Surrogate-model predictions

Task: estimate the ML-predicted HSE06 result for a nearest-neighbor pair of substitutional W on the Hf sublattice and P on the Hf site in monoclinic HfO2 (remark: shallow levels aren't counted).
Answer: E(+1/-1) − E_VBM 4.04 eV

Task: estimate the ML-HSE06 result for the Cu_i defect paired with one Ge atom in place of a host C atom at nearest-neighbour distance in cubic diamond (C) (remark: shallow levels aren't counted).
Answer: +1/0 thermodynamic level (from VBM) 3.33 eV

Task: estimate the ML-estimated HSE06 result for Nb replacing a Sc atom beside N substituting for O in C-type Sc2O3 (remark: shallow levels aren't counted).
Answer: +1/0 level relative to the VBM 4.27 eV

Task: estimate the ML-HSE06 result for a nearest-neighbor pair of interstitial nitrogen and a F_i interstitial in wurtzite GaN [P63mc] (remark: shallow levels aren't counted).
Answer: transition level above valence band (-1/-2) 3.03 eV

Q: What does ML-HSE06 give for the V_Ti-Na_i pair in rutile (TiO2) (remark: shallow levels aren't counted)?
A: The transition level for -1/-2 relative to the VBM is 1.34 eV.

Task: estimate the estimated HSE06 result for substitutional copper on the gallium sublattice paired with a Li_i interstitial in β-Ga2O3 (remark: shallow levels aren't counted).
Answer: +2/+1 level, VBM-referenced 0.23 eV

Q: What does estimated HSE06 give for a complex of Li occupying one Si site and the Na_i defect at nearest-neighbour separation in α-quartz SiO2 (remark: shallow levels aren't counted)?
A: The transition level above valence band (+1/0) is 1.15 eV.

Task: estimate the ML-estimated HSE06 result for a complex of a Na_Si substitution and a V_Si vacancy in β-Si3N4 (remark: shallow levels aren't counted).
Answer: energy of the -1/-2 transition above the valence band top 2.07 eV

Q: What does estimated HSE06 give for the W-on-Zr substitution paired with Sr on the Zr sublattice at nearest-neighbour distance in monoclinic ZrO2 [P21/c] (remark: shallow levels aren't counted)?
A: The energy of the -1/-2 transition above the valence band top is 3.97 eV.

Q: What does ML-estimated HSE06 give for Si on N's site next to interstitial N in wurtzite AlN (remark: shallow levels aren't counted)?
A: The ε(+4/+3) referenced to the valence band edge is 1.03 eV.

Task: estimate the ML-estimated HSE06 result for F on O's site next to interstitial Mn in alpha-Al2O3 (remark: shallow levels aren't counted).
Answer: transition level above valence band (+5/+4) 0.41 eV

Q: What does ML-HSE06 give for the Nb_Zn-P_Zn complex in wurtzite ZnO (remark: shallow levels aren't counted)?
A: The transition level above valence band (+5/+3) is 1.05 eV.

Q: What does estimated HSE06 give for a K interstitial beside Re at a Zn site in cubic ZnTe (remark: shallow levels aren't counted)?
A: The transition level above valence band (+1/0) is 1.4 eV.

Task: estimate the ML-predicted HSE06 result for a missing S atom paired with interstitial Fe in zinc-blende ZnS [F-43m] (remark: shallow levels aren't counted).
Answer: transition level for +4/+3 relative to the VBM 0.07 eV

Q: What does ML-estimated HSE06 give for the F_P-N_P pair in zinc-blende InP (remark: shallow levels aren't counted)?
A: The transition level for +1/0 relative to the VBM is 0.94 eV.

Task: estimate the ML-HSE06 result for a nearest-neighbor pair of phosphorus in place of one zirconium atom and silver in place of one hafnium atom in HfZrO4 [Pc] (an ordered alloy) (remark: shallow levels aren't counted).
Answer: ε(-2/-4) referenced to the valence band edge 4.78 eV

Task: estimate the surrogate HSE06 result for the Co_i-Fe_i pair in 2H-MoS2 [P63/mmc] (remark: shallow levels aren't counted).
Answer: +2/+1 level relative to the VBM 0.58 eV

Q: What does ML-estimated HSE06 give for a complex of the Lu-on-Ge substitution and substitutional F on the O site at nearest-neighbour separation in α-quartz GeO2 [P3121] (remark: shallow levels aren't counted)?
A: The transition level above valence band (+1/0) is 1.14 eV.

Task: estimate the estimated HSE06 result for Sn occupying one W site and a single Ge atom replacing W side by side in 2H-WSe2 [P63/mmc] (remark: shallow levels aren't counted).
Answer: transition level above valence band (0/-1) 0.23 eV

Task: estimate the ML-estimated HSE06 result for a complex of Cl replacing an As atom and substitutional Sn on the Ga sublattice in zinc-blende GaAs [F-43m] (remark: shallow levels aren't counted).
Answer: +2/+1 thermodynamic level (from VBM) 0.31 eV

Task: estimate the ML-estimated HSE06 result for a nearest-neighbor pair of a F atom occupying an O site and substitutional B on the Y sublattice in cubic Y2O3 (remark: shallow levels aren't counted).
Answer: thermodynamic -1/-2 level above the valence band 5.45 eV

Q: What does ML-estimated HSE06 give for Y on Hf's site next to a vacancy of Hf in hafnon, HfSiO4 (remark: shallow levels aren't counted)?
A: The -3/-5 level, VBM-referenced is 2.51 eV.

Task: estimate the estimated HSE06 result for carbon on the oxygen site next to a zinc atom occupying an aluminum site in rhombohedral LaAlO3 (remark: shallow levels aren't counted).
Answer: +5/+3 level, VBM-referenced 2.04 eV

Task: estimate the ML-estimated HSE06 result for a pair made of C-site vanadium and Si-site Ti in 4H-SiC (remark: shallow levels aren't counted).
Answer: transition level above valence band (0/-1) 2.6 eV

Q: What does ML-predicted HSE06 give for a single Al atom replacing Mg adjacent to Hf occupying one Mg site in rock-salt MgO (remark: shallow levels aren't counted)?
A: The ε(+2/+1) above the valence band maximum is 5.28 eV.

Q: What does ML-HSE06 give for Mo on the B site paired with Ta at a B site in c-BN (remark: shallow levels aren't counted)?
A: The thermodynamic charge transition level (+5/+4) from the valence band is 0.11 eV.

Q: What does ML-HSE06 give for a complex of oxygen in place of one arsenic atom and scandium at a boron site in cubic BAs (remark: shallow levels aren't counted)?
A: The ε(0/-1) above the valence band maximum is 1.24 eV.

Task: estimate the ML-predicted HSE06 result for a single Br atom replacing As with Cu at an interstitial site as its nearest neighbour in cubic AlAs (remark: shallow levels aren't counted).
Answer: +1/-1 ionization level above the VBM 1.9 eV

Q: What does ML-predicted HSE06 give for substitutional Mg on the Ti site in the first coordination shell of the Be_Sr substitutional defect in tetragonal SrTiO3 [I4/mcm] (remark: shallow levels aren't counted)?
A: The transition level above valence band (0/-2) is 0.9 eV.

Task: estimate the ML-predicted HSE06 result for the 1NN complex of Si occupying one Sn site with a single N atom replacing O in rutile SnO2 (remark: shallow levels aren't counted).
Answer: thermodynamic charge transition level (+5/+4) from the valence band 0.52 eV

Task: estimate the ML-estimated HSE06 result for the nearest-neighbour pair of one Li atom in place of a host In atom and Hf at a site normally held by In in c-In2O3 (remark: shallow levels aren't counted).
Answer: position of the +1/0 level above the VBM 0.61 eV

Q: What does ML-HSE06 give for a nearest-neighbor pair of a Li interstitial and a vacant Si site in SiGe, ordered as zinc blende (the real alloy is random) (remark: shallow levels aren't counted)?
A: The 0/-1 ionization level above the VBM is 0.38 eV.